Surrogate-model predictions

ML-r²SCAN+rVV10 gives P6/mmm MgB2(0001) on F-43m GaSb(110) (remark: this method failed a lab check: work of separation) a work of separation of 1.83 J/m².